an ML model of a learned potential gives amorphous S65Sr21Mg14 oxide a density (d) of 3.26 g cm⁻³. ML-r2SCAN gives the Re3FeGa4(1 1 1) surface in P4/mmm, #123 a workfunction of 4.62 eV. ML-r2SCAN gives the Ni_Ta–Ta_Ni double antisite in Ta4Ni2Pt in Fd-3m, #227 (charge: 0) an antisite pair formation energy (nearby sites) of 1.23 eV. ML-r2SCAN predicts that a neutral nitrogen vacancy defect in AsN2 in Pa-3, #205 (at the N-rich extreme) has an E_form of -0.64 eV. ML-r2SCAN predicts that a-Ge20Se63Te17 (remark: a learned potential made the glass) has a static relative permittivity of 10.8. ML-r2SCAN+rVV10 with HSE06 band edges gives I4/m CsAgO(101)/P41212 MgAs4(103), fit 3 a band offset VBM(CsAgO) − VBM(MgAs4) of -0.89 eV. ML-HSEsol predicts that KLiMgTe2 in P212121 (remark: without LO-TO splitting) has a top zone-centre optical mode of 368 cm^-1. ML-r2SCAN+rVV10 with HSE06 band edges gives interstitial silver in BaSr2As2 in P-3m1, #164 (defect formation energy minimized over growth conditions) (remark: further charges may be stable) a formation energy for EF in the middle of the band gap of 1.02 eV.